All values below are estimates from a machine-learned model of what the named method would give, not calculations or measurements. Some random noise has been added.

[ML-predicted r2SCAN] The segregation energy (final minus initial energy as the dopant leaves the semiconductor interior for the best interface site) for Se on the Si sublattice at the buried interface of amorphous Y0.6B0.4O1.5-covered Si(001) (remark: an idealized interface; a learned potential made the glass) is -1.2 eV.
With the ML-predicted r2SCAN+rVV10 functional, the work of separation after relaxation for the CuAu(101)/anti-CdI2-type Ta2C(01-11) interface after the addition of 13.4 Cl atoms per square nanometre (remark: this method has passed no lab check, and failed one on pairs that react) works out to 1.8 J/m².
Entry for the Cu(001)/α-cristobalite-type SiO2(101) junction incorporating 1.3e15 atoms/cm² of B (remark: not checked against measurements): ML-predicted r2SCAN impurity-modified work of separation = 0.2 J/m².
Property: total vacancy-dopant binding energy; system: a vacancy with one S and two Se on neighbouring lattice sites in Si (Fd-3m) (remark: all defects neutral); ML-predicted HSE06 value: 7.83 eV.
